| Crystal | Space group | Functional | Result |
|---|---|---|---|
| Ge5Mg6Pb2Se16 | Pnma | ML-r2SCAN and r2SCAN+rVV10 | static dielectric constant 17.6 |
| Mg4SnO5 | C2 | ML-r2SCAN+rVV10 | estimated band gap 1.43 eV |
| PPdTe2 | P-1 | ML-hybrid DFT (HSE06) | estimated band gap 0.69 eV |
| Ra2Rb2Sr10Te13 | R-3m | ML-r2SCAN and r2SCAN+rVV10 | electronic permittivity 5.04 |